Surrogate-model predictions

Formula  Functional  Remark  Work of separation [J/m²]
Ni (111)/Sr-terminated orthorhombic perovskite-structured SrHfO₃ (010)  estimated r2SCAN+rVV10  this method failed a lab check: a work of adhesion's change between two substrates  1.33
YAg (110) (Pm3̄m) on a TbVO₄ (110) (I4₁/amd) substrate  estimated r2SCAN+rVV10  this method failed a lab check: work of separation  1.93
V₈N (100) (P4₂/mnm) on a PtGe (101) (Pnma) substrate  estimated r2SCAN+rVV10  -  4.29
NdZn (100) (Pm3̄m) on a HfO₂ (101) (P4₂/nmc) substrate  estimated r2SCAN+rVV10  this method failed a lab check: work of separation  1.55
Hf₅Si₃ (101̄1) (P6₃/mcm) on a RbSmO₂ (0001) (R3̄m) substrate  estimated r2SCAN+rVV10  this method failed a lab check: work of separation  0.45
P63/mmc Ti2AlC(0001) on Fddd RuAl2(001)  estimated r2SCAN+rVV10  this method failed a lab check: work of separation  4.28
Si₃Ge (112) (P4̄m2) [diamond structure (110)] on a Na₂PtO₂ (010) (Immm) substrate  estimated r2SCAN+rVV10  -  1.21
Pd₃S (001) (Cmcm) on a Ti₂InN (0001) (P6₃/mmc) substrate  estimated r2SCAN+rVV10  -  4.42